Machine-learning estimates, not calculations

[ML-predicted HSE06] monoclinic ZrO2, V_O-V_Zr pair (remark: shallow levels aren't counted): ε(+1/0) referenced to the valence band edge = 1.59 eV